Surrogate-model predictions

| Crystal | Method | Remark | Work per unit area to separate the interface into two free surfaces [J m⁻²] |
|---|---|---|---|
| film of Bi3Se4(0001) [R-3m] on Bi2O2S(110) [Pnnm] | ML-r2SCAN+rVV10 | this method failed a lab check: work of separation | 0.24 |
| Pm-3m ScRh3(111) on Fm-3m Cs2GeF6(111) | ML-r2SCAN+rVV10 | this method failed a lab check: work of separation | 0.45 |